Rough figures, taken from calculations and perturbed at random

* monoclinic HfO2 (P21/c), F_O-V_O complex: approximate HSE06 -1/-2 charge-state transition energy above the VBM 4.7 eV